Machine-learning estimates, not calculations

[surrogate HSE06] monoclinic HfO2 in P21/c, Sr-on-Hf substitution adjacent to one P atom in place of a host O atom: binding energy for P_O(-1) + Sr_Hf(-2) → P_O–Sr_Hf(-3) = -0.4 eV